Calculated results with some random noise added

ferroelectric orthorhombic HfO2, nearest-neighbor pair of scandium replacing a hafnium atom and an Al_Hf substitution by approximate HSE06 (remark: the host may rearrange around Al_Hf–Sc_Hf(0)) → (0/-2) level measured from the valence band maximum 1.93 eV
cuprite Cu2O, N_O-N_O complex by approximate HSE06 → energy lowering upon pairing, N_O(0) + N_O(0) → N_O–N_O(0) 0.24 eV
bulk 2H-MoS2, single Cl atom replacing S immediately neighbouring a single Se atom replacing S by approximate HSE06 (remark: Cl_S–Se_S(0) has its parts in two layers) → position of the +1/0 level above the VBM 0.7 eV
Hf0.5Zr0.5O2 in hafnia's polar orthorhombic form, with Hf and Zr in alternate (001) planes, F at an O site beside C on the O site by approximate HSE06 → ε(+3/+1) − E_V 2.97 eV
β-Ga2O3, Cl_O substitution next to a lithium atom occupying a gallium site by approximate HSE06 → +1/0 thermodynamic level below the CBM 2.89 eV
Al2O3, N on the O site paired with a O vacancy, q = +1, corundum by approximate r2SCAN → migration barrier (in all three dimensions) 2.34 eV
4H-SiC (space group P63mc), Mg at a site normally held by Si paired with an interstitial C atom at nearest-neighbour distance by approximate HSE06 (remark: Mg_Si–C_i(+2) can rearrange into a lower defect; Mg_Si–C_i can rearrange into a lower defect) → defect-pair binding energy for Mg_Si(0) + C_i(+2) → Mg_Si–C_i(+2) 2.31 eV
bulk 2H-WSe2, Cl_Se-Mo_W pair by approximate HSE06 → neutral complex dissociation energy 0.2 eV
InGaZnO4 (space group P2/m), Sn_In-O_i complex, an ordered alloy by approximate HSE06 → stabilization energy of the pair in Sn_In(+1) + O_i(+1) → Sn_In–O_i(+2) -1.16 eV
wurtzite AlN, C on N's site next to Zn on Al's site by approximate HSE06 (remark: C_N–Zn_Al(+4) can rearrange into a lower defect; C_N–Zn_Al(+4) may not be converged; C_N–Zn_Al(+3) has rearranged away from the named sites) → +4/+3 charge-state transition energy above the VBM 1.16 eV
GaAs (space group F-43m), Se hopping via vacancies, zinc-blende, on As's site, paired with a vacancy of As, charge +2 by approximate r2SCAN (remark: The guest and the vacancy have formal charges of one sign, so they may repel, and be kept together only by the definition) → long-range migration barrier (in all three dimensions) 2.47 eV
wurtzite GaN (space group P63mc), first-neighbour pair formed by Ge at a site normally held by Ga and interstitial F by approximate HSE06 → E(+2/0) − E_VBM 0.18 eV